Machine-learning estimates, not calculations

monoclinic InGaZnO4 (space group P2/m), lithium-on-zinc substitution neighboring a boron-on-zinc substitution, atomically ordered alloy / surrogate HSE06 / pair binding energy (positive means attraction) for (B_Zn-Li_Zn)^{+} from B_Zn^{+} + Li_Zn^{0} 0.36 eV
3C-silicon carbide (space group F-43m, cubic), S–N defect pair (S_C–N_Si) / estimated HSE06 / pair binding energy (positive means attraction) for (N_Si-S_C)^{2+} from N_Si^{0} + S_C^{2+} 1.09 eV